Estimates, from a fitted model

# ML-estimated thermal conductivity [W/(m K)]; ML-estimated linear thermal expansion coefficient [×10⁻⁶ K⁻¹]; ML-estimated Young modulus [GPa]; ML-estimated temperature of fusion [K]
Gd2Ga3Ni: 11.6 13.8 120 1412
tetragonal LaSbTe2O (P4/nmm, tetragonal): 1.23 15.5 57 1254
Mo3Li3N3O17: 1.82 26.0 45 680
Re2K2S5: 1.70 22.4 35 1085
Rb2O5: 0.95 40.0 19 618
Zn2O: 8.3 14.6 67 1158
monoclinic Ag3SiSb7 (P2_1/m, monoclinic): 2.52 15.3 56 769
EuBa4B3O10: 2.20 10.1 90 1719
Mn0.9O0.1FeSi: 7.9 12.8 230 1507
W5Bi14O36: 1.34 7.7 110 1320
LaY3Ga4O12: 3.42 8.6 200 1978
Ge3PdP4: 8.3 7.9 120 1068
Y2GeSb: 10.6 11.8 110 2086
In2TlN3: 20.3 4.5 140 1260
Sn0.1Pb0.9S: 1.09 21.1 70 1202
La2Ba3SeO8: 1.26 15.0 90 1873
RbTeI3: 0.377 37.3 15 648
half-Heusler PdTmSb: 3.13 11.4 120 1779
PbBiBaSe3F: 0.59 18.3 53 1129
Y2Be2O5: 4.76 9.4 240 2097
Nd4Si3O12: 1.88 10.0 160 2017
NaFe0.35Cu0.65As: 2.50 25.1 54 1053
CsCrI5Pb2Br3: 0.308 27.6 17 722
Pb2.4La0.6O4: 1.17 15.5 78 1308
PPdAu: 11.9 12.8 80 1095
Ag2RbBO3: 1.09 20.2 36 970
CdCr2Te4: 2.19 8.4 56 1277
Cu3S4O: 4.36 13.3 54 824
orthorhombic germanous chloride (Pnma, orthorhombic): 1.51 27.5 23 422
RhAl2: 43.8 11.1 210 1669
Rb2GeCdBr6: 0.396 28.5 24 700
SnAu3P7: 3.07 9.3 120 1093